Update: Rb1.4Na0.6Pb2Hg3S8 ML-estimated bandgap is 2.11 eV.